crystal; space group; case; functional; E_form [eV]
Nb₂ScPt₃; Cm; neutral scandium-site vacancy (V_{Sc}), μ_Sc at the Sc-rich limit; ML-DFT-r2SCAN; 3.55
Hg₄MgS₃; Pmn2₁; neutral sulfur-site vacancy (V_{S}), μ_S at the S-rich limit; ML-DFT-r2SCAN; 1.35
NiPtSe₄; P2/m; neutral selenium-site vacancy (V_{Se}), μ_Se at the Se-rich limit; ML-DFT-r2SCAN; 1.52
Ac₂Bi; I4/mmm; neutral bismuth-site vacancy (V_{Bi}), μ_Bi at the Bi-rich limit; ML-r2SCAN+rVV10; 4.09
Cs₄Pu₃Si₄O₁₇; P1; neutral silicon-site vacancy (V_{Si}), μ_Si at the Si-rich limit; ML-r2SCAN+U; 10.89
Y₅Ni₂Au₃Pb₅; Imm2; neutral lead-site vacancy (V_{Pb}), μ_Pb at the Pb-rich limit; ML-DFT-r2SCAN; 2.30
Hf3Cu6W2O18; Pmmm; neutral Cu vacancy, Cu-rich; ML-DFT-r2SCAN; 2.50
Ti₅CoC₆; C2/m; neutral cobalt-site vacancy (V_{Co}), μ_Co at the Co-rich limit; ML-DFT-r2SCAN; 1.98
UTiC2; P63/mmc; neutral C vacancy, C-rich; ML-DFT-r2SCAN; 1.68
Au4InGe; C2/m; neutral Ge vacancy, Ge-rich; ML-DFT-r2SCAN; 0.27
Ca₃MgZn₂Ge₆; P6/mmm; neutral zinc-site vacancy (V_{Zn}), μ_Zn at the Zn-rich limit; ML-DFT-r2SCAN; 0.67
Y₂InNiO₆; P2₁/c; neutral oxygen-site vacancy (V_{O}), μ_O at the O-rich limit; ML-DFT-r2SCAN; 2.84
Ca₂Rh₅C₄; Fmmm; neutral calcium-site vacancy (V_{Ca}), μ_Ca at the Ca-rich limit; ML-DFT-r2SCAN; 2.90
Ca₃Ag₈; Im3̄m; neutral calcium-site vacancy (V_{Ca}), μ_Ca at the Ca-rich limit; ML-DFT-r2SCAN; 1.90
RaAu₂S₂; I4₁/amd; neutral radium-site vacancy (V_{Ra}), μ_Ra at the Ra-rich limit; ML-r2SCAN+rVV10; 6.91
Be₉Sc₂N₈; P6₃/mmc; neutral nitrogen-site vacancy (V_{N}), μ_N at the N-rich limit; ML-r2SCANh; 4.33
ZrScCuSe2O5; P4/mmm; neutral Cu vacancy, Cu-rich; ML-DFT-r2SCAN; 0.01
N2WO8; Cm; neutral O vacancy, O-rich; ML-DFT-r2SCAN; 0.68
Sn4Ir3; R-3m; neutral Ir vacancy, Ir-rich; ML-r2SCAN+rVV10; 0.77
BiScHfGeSe₆; Pmn2₁; neutral bismuth-site vacancy (V_{Bi}), μ_Bi at the Bi-rich limit; ML-DFT-r2SCAN; 1.81
Mg₆Pd₅Zn; Immm; neutral magnesium-site vacancy (V_{Mg}), μ_Mg at the Mg-rich limit; ML-DFT-r2SCAN; 1.64
NaC₄; R3̄m; neutral sodium-site vacancy (V_{Na}), μ_Na at the Na-rich limit; ML-DFT-r2SCAN; 0.85
Cd₂PoS; P3m1; neutral cadmium-site vacancy (V_{Cd}), μ_Cd at the Cd-rich limit; ML-DFT-r2SCAN; 1.74
PtZn₂Sn; P6₃/mmc; neutral zinc-site vacancy (V_{Zn}), μ_Zn at the Zn-rich limit; ML-DFT-r2SCAN; 0.30